Output of a DFT surrogate for possibly hypothetical materials.

## LaS2 in C2/m, monoclinic
ML-r²SCAN results
isotopically pure average lattice thermal conductivity at 300 K (r2SCAN, BTE): 5.4 W/m·K

## BeB2S4 in P42/m
ML-r²SCAN results
effective mass of a hole (m*_h): 1.00 m_0

## Ca2Mn2OSe2F2 in I4/mmm
ML-r²SCAN results
effective mass of a hole (m*_h): 1.58 m_0

## RbAgScCl6 in P-1, triclinic
ML-r2SCAN+rVV10 results
electron band mass: 11.1 m_0

## amorphous B81Si10O9 at 2.307 g/cm³
ML-r2SCAN+rVV10 results
remark: a learned potential made the glass
Young's modulus (Y): 240 GPa

## SiN2 in Pa-3, cubic, carbon-on-nitrogen substitution (C_N)
ML-r2SCAN with HSE06 band edges results
remark: further charges may be stable
trap level E_t − E_v (+1/0): 0.63 eV

## Y2Si2N3 in C2/m, monoclinic, N_i diffusion, path: the easiest
ML-r2SCAN on a learned potential's paths results
E_m: 1.15 eV

## GeC in Pbca, orthorhombic
ML-r2SCAN, averaged at 300 K, over all directions results
average effective mass of holes: 0.75 m_0

## Fm-3m KI(100) on P-421m BaS3(100)
ML-r2SCAN+rVV10 with HSE06 band edges results
VBO (KI − BaS3): -0.75 eV

## KAgHfSeS2 in P21/m
ML-r²SCAN results
effective mass of a hole (m*_h): 0.73 m_0

## Ba2Sr6NdTm3Sb4O24 in Fm-3m, interstitial Sb, in the growth that favours it most
ML-r2SCAN with HSE06 band edges results
remark: further charges may be stable
formation energy ΔE_f with the Fermi level at the center of the bandgap: 5.48 eV

## CaMg2As2 in P-3m1, C on As's site, in the growth that favours it most
ML-r2SCAN with HSE06 band edges results
remark: further charges may be stable
formation energy ΔE_f with the Fermi level at the center of the bandgap: 1.61 eV

## VPtAl in I4mm, tetragonal
ML-r²SCAN results
bulk modulus K: 175 GPa

## B7AsO12 in P31, trigonal
ML-r²SCAN results
remark: without LO-TO splitting
highest Γ-point phonon frequency: 1476 cm^-1

## KLa5C2Cl10 in P21/c
ML-r2SCAN and r2SCAN+rVV10 results
total (electronic + ionic) dielectric constant: 10.5

## NaAlTe2 in I4/mcm, tetragonal, (102) surface plane
an ML model of the study of adsorption in HSE06+D4 (starting from r2SCAN's structures) results
E_ads(H) from HSE06+D4: 1.16 eV

## amorphous SiCaON (27.3 at.% Si, 16.1 at.% Ca, 28.3 at.% O and 28.3 at.% N)
ML-r2SCAN+rVV10 results
remark: a learned potential made the glass
Young's modulus (Y): 116 GPa

## amorphous Te-S-As (30 at.% S and 5 at.% As, balance Te)
ML-r2SCAN+rVV10 results
remark: a learned potential made the glass
Young's modulus (Y): 17.8 GPa

## CaMgCr4O14 in R-3m, rhombohedral, (01-18) surface plane, from the bulk band edges
ML-HSE results
ionisation energy: 9.38 eV

## amorphous MgAlSrON (20.8 at.% Mg, 18.8 at.% Al, 9.9 at.% Sr, 33.3 at.% O and 17.1 at.% N)
ML-r²SCAN results
remark: a learned potential made the glass
energy of formation: -2.26 eV atom⁻¹

## Rb2MgFe2F9 in P-1
ML-r2SCAN+U results
E_f: -3.05 eV atom⁻¹

## MnTa5N3 in Cm, monoclinic
ML-r2SCAN, quasi-harmonic to first order results
r2SCAN-calculated average linear thermal expansivity at T = 300 K: 5.6 ppm/K

## film of Sc3RuC4 on InP (110)
ML-r²SCAN results
specific interfacial energy: -0.29 J m-2

## BaCu12Si2B2W2S20 in Pm, monoclinic
ML-r²SCAN results
optical dielectric constant: 7.07

## PtTe/single-layer GeS junction
ML-r2SCAN+rVV10 with HSE06 band edges results
remark: this method failed a lab check
electron barrier height: 1.56 eV

## ZnSiSb3SO5 in P-4m2, tetragonal, (114) surface plane
ML-RPBE results
E_ad of Cl using RPBE: -0.84 eV

## Ir (100)/single-layer WSSe (S side down) junction
ML-r2SCAN+rVV10 results
energy per unit area to separate the interface into unrelaxed slabs: 1.65 J m-2

## amorphous In19Ge11Se70
ML-r2SCAN+rVV10 results
remark: a learned potential made the glass
mass density (ρ): 4.85 g/cm3

## amorphous AlSiON (36.4 at.% Al, 6.4 at.% Si, 36.6 at.% O and 20.6 at.% N)
ML-r2SCAN with HSE06's shift results
remark: a learned potential made the glass; this method failed a lab check
predicted optical band gap E_g from the Tauc plot: 4.73 eV

## amorphous silicon aluminum lanthanum oxide (Al/(Si+Al+La) = 0.37, La/(Si+Al+La) = 0.11)
an ML model of a learned potential results
mass density (ρ): 2.91 g/cm3

## amorphous gallium silicon tungsten oxide (Si/(Ga+Si+W) = 0.26, W/(Ga+Si+W) = 0.25)
ML-r2SCAN with HSE06's shift results
remark: a learned potential made the glass; this method failed a lab check
predicted optical band gap E_g from the Tauc plot: 4.47 eV

## Si1−xGex (x = 0.84375)/GaAs1−xPx (x = 0.0625) heterojunction, coherently strained to (001)-oriented Si0.5Ge0.5
ML-HSE06+SOC results
remark: this method failed a lab check
CBO (GaAs0.9375P0.0625 − Si0.15625Ge0.84375): 0.00 eV